{"formula": "(110) orthorhombic AgCd15O8Te8 surface", "sg": "C222_1", "xc": "ML-r2SCAN meta-GGA", "surface energy σ [J/m²]": 0.38}
{"formula": "(1-11) triclinic NiCo3S4 surface", "sg": "P1", "xc": "ML-r2SCAN meta-GGA", "surface energy σ [J/m²]": 0.71}
{"formula": "(01-12) trigonal BaTb2B6 surface", "sg": "P-3m1", "xc": "ML-r2SCAN meta-GGA", "surface energy σ [J/m²]": 0.95}
{"formula": "SrNdO2F", "sg": "Pnma", "case": "(121) surface", "xc": "ML-r2SCAN meta-GGA", "surface energy σ [J/m²]": 0.77}
{"formula": "Ti6Ru7Ga", "sg": "R-3", "case": "(10-11) surface", "xc": "ML-r2SCAN meta-GGA", "surface energy σ [J/m²]": 2.95}
{"formula": "(010) orthorhombic LiTaN2 surface", "sg": "Pnma", "xc": "ML-r2SCAN meta-GGA", "surface energy σ [J/m²]": 1.08}
{"formula": "(101) tetragonal titanium monoxide surface", "sg": "P4/mmm", "xc": "ML-DFT (PBEsol)", "surface energy σ [J/m²]": 1.42}
{"formula": "Cs2AgYbBr6", "sg": "Fm-3m", "case": "(110) surface", "xc": "ML-r²SCAN+rVV10", "surface energy σ [J/m²]": 0.32}